Calculated results with some random noise added

1. bixbyite In2O3 [Ia-3], Hf on In's site next to Sn on In's site: approximate HSE06 E<sub>bind</sub> (Fermi level at the conduction band minimum, energy released on pairing) -0.1 eV